Approximate values from a learned model for possibly hypothetical materials

formula	space group	functional	result
Zn3FeIr4	C2/m	ML-DFT (r2SCAN)	resistivity times mean free path along best axis 10 ×10⁻¹⁶ Ω m²
Hf3Pt5B2	P4/mbm	ML-DFT (r2SCAN)	reflectance (650 nm) 53 %
V7Ru	Im-3m	ML-DFT (r2SCAN)	interband ε2 (1.25 eV) 24
Zr3Ni2AuZn3	P-62m	ML-DFT (r2SCAN)	resistivity times mean free path along worst axis 30 ×10⁻¹⁶ Ω m²
Ca3HfSc2In21Ag12	C2/m	ML-DFT (r2SCAN)	permittivity at 633 nm (ε1) -15
Sr3Ru3O8	Pm-3m	ML-DFT (r2SCAN)	size of the spin polarisation at Fermi level 73 %
junction between GaAsSb (Sb content 56.25%) and InAs on GaSb(001)	-	ML-HSE06 + spin-orbit coupling	estimated first layer's gap 0.31 eV
NpZrTa2C4	I4/mmm	ML-DFT (r2SCAN)	hydrostatic bulk modulus 245 GPa
Co3ZrPo4	R-3m	ML-DFT (r2SCAN)	resistivity times mean free path 44 ×10⁻¹⁶ Ω m²
Mg3ZnSn6As2O19	C2221	ML-DFT (r2SCAN)	estimated least direct gap slope with log volume -4.0 eV
AlCu6SnPt6	Imm2	ML-DFT (r2SCAN)	resistivity times mean free path along best axis 11 ×10⁻¹⁶ Ω m²
MnFe2Hg3Pd3	Immm	ML-DFT (r2SCAN)	interband ε2 (1.25 eV) 27